Surrogate-model predictions (not calculations).

- Ca2InSn (P21/m): ML-r2SCAN width of hyperbolic range 0.396 eV
- MgZr3Cu4 (I4/mmm): ML-r2SCAN width of hyperbolic range 0.000 eV
- Am3GaS2 (Immm): ML-r2SCAN width of hyperbolic range 0.000 eV
- AgF3Zr2 (Pm): ML-r2SCAN width of hyperbolic range 0.262 eV
- LaPt2 (Cmcm): ML-r2SCAN width of hyperbolic range 0.000 eV
- BaSr4Zn3 (I4/mmm): ML-r2SCAN width of hyperbolic range 0.000 eV
- BaPt4Sn3Sr2 (P-4m2): ML-r2SCAN width of hyperbolic range 0.000 eV
- Bi4Cu6Sr (P42/nmc): ML-r2SCAN width of hyperbolic range 0.000 eV
- Au2Ga4Sr (I4/mmm): ML-r2SCAN width of hyperbolic range 0.000 eV
- Au12Mg3Mn (P4/mmm): ML-r2SCAN width of hyperbolic range 0.000 eV
- RuIr2Zn9 (R-3m): ML-r2SCAN width of hyperbolic range 0.000 eV
- Al6GaGe4La2 (R-3m): ML-r2SCAN width of hyperbolic range 0.100 eV